Estimated by a model fitted to DFT

Formula, Symmetry, Case, Functional, Result
gallium nitride, -, Te–Mo defect pair (Te_N–Mo_Ga), surrogate HSE, pair binding energy for Mo_Ga•• + Te_N• ⇌ (Mo_Ga–Te_N)••• (positive if bound) -0.76 eV
BN, F-43m, Al on B's site next to Na on B's site, ML-predicted HSE, pair binding energy for Al_B× + Na_B′ ⇌ (Al_B–Na_B)′ (positive if bound) 0.26 eV
α-quartz silica, "P3221, trigonal", Cu–As defect pair (Cu_i–As_O), surrogate HSE, pair binding energy for As_O′ + Cu_i′ ⇌ (As_O–Cu_i)′′ (positive if bound) 0.34 eV
alpha-aluminum oxide, "R-3c, rhombohedral", Te–Fe defect pair (Te_O–Fe_Al), estimated HSE, pair binding energy for Fe_Al′′ + Te_O× ⇌ (Fe_Al–Te_O)′′ (positive if bound) 0.96 eV